Estimated by a model fitted to DFT

A complex of interstitial Cu and a single Cu interstitial at nearest-neighbour separation in α-quartz SiO2 was studied in ML-estimated HSE06 (remark: shallow levels aren't counted), where its transition level below conduction band (+3/+2) equals 6.88 eV.

A nearest-neighbor pair of Ta in place of one Hf atom and Mn replacing a Hf atom in monoclinic HfO2 was studied in ML-predicted HSE06 (remark: shallow levels aren't counted), where its depth of the +2/+1 level below the CBM equals 4.82 eV.

The first-neighbour pair formed by Ta occupying one Al site and a single Si atom replacing Al in theta-Al2O3 was studied in surrogate HSE06 (remark: shallow levels aren't counted), where its -1/-2 level below the conduction band minimum equals 0.01 eV.